| compound | space group | method | direct absorption at 589 nm [per μm] |
|---|---|---|---|
| Nb3AuBr4Pd3 | No. 156 | ML-r2SCAN+rVV10 shifted to the HSE06 gap | 24.5 |
| SiTcGe4H6S7 | No. 164 | ML-r2SCAN+rVV10 shifted to the HSE06 gap | 0.1 |